Approximate values: calculated results with some random noise added.

Based on approximate r²SCAN with hybrid band edges, the electron barrier for Hf0.7Tb0.3O1.85 deposited on GaN (remark: a learned potential made the glass; this method failed a lab check: barrier for electrons; 4f levels left out) is estimated at 1.73 eV.
The electron barrier for InP (100) contacted by HfSi (remark: this method failed a lab check: a barrier's change between two contacts on one III–V crystal; this method failed a lab check: a barrier's change between two nitrides or other such compounds on Si or Ge), according to approximate r²SCAN with HSE06 band edges, is about -0.01 eV.
For Cu3Au (111) on a TiO2 (100) (rutile type) substrate, the electron barrier expected from approximate r²SCAN+rVV10 with HSE06 band edges is 0.1 eV.
For Cmcm ScSi(010) on P-4m2 InGaAs2(100) [zincblende (110)] (remark: this method failed a lab check: a barrier's change between two metals on one substrate), the electron barrier expected from approximate r²SCAN+rVV10 with HSE06 band edges is -0.62 eV.
In this work, the electron barrier for Cr2AlC (0001) on ZnSiO3 (100) (remark: this method failed a lab check: a barrier's change between two metals on one substrate) at the approximate r²SCAN+rVV10 with HSE06 band edges level is 0.52 eV.
Approximate r²SCAN+rVV10 with HSE06 band edges predicts the electron barrier for IrO2 (110) on Ag2SiS3 (001) (remark: this method failed a lab check: a barrier's change between two metals on one substrate) to be about 2.17 eV.
Note that the approximate r²SCAN with HSE06 band edges electron barrier for InAlP2 (110) contacted by Mg (remark: this method failed a lab check: a barrier's change between two contacts on one III–V crystal; this method failed a lab check: a barrier's change between two nitrides or other such compounds on Si or Ge) is about 1.10 eV.
For Ni3Si on 4H-SiC(000-1) (remark: this method failed its lab check), the electron barrier at the approximate r²SCAN with HSE06 band edges level of theory is about 1.7 eV.
For reference, the approximate r²SCAN with HSE06 band edges electron barrier for ZnO (10-10) contacted by V3Pd (remark: this method failed its lab check) is -0.2 eV.
